Fdd2 TiP2S6(110)/P4_2/nmc hafnium oxide (101) heterointerface, coincidence cell 4 by ML-r2SCAN+rVV10 with HSE06 band edges => barrier height for holes going from the film to the substrate 1.48 eV
R-3c GaF3(01-12) on Pna21 MgSiN2(010) by ML-r2SCAN+rVV10 with HSE06 band edges => barrier height for holes going from the film to the substrate -3.65 eV
Pnma strontium hafnate (001)/R-3m Ba2PCl(0001) heterointerface by ML-r2SCAN+rVV10 with HSE06 band edges => barrier height for holes going from the film to the substrate -3.41 eV
Fm-3m BaTe(100) on Pnnm InS(010) by ML-r2SCAN+rVV10 with HSE06 band edges => barrier height for holes going from the film to the substrate 0.41 eV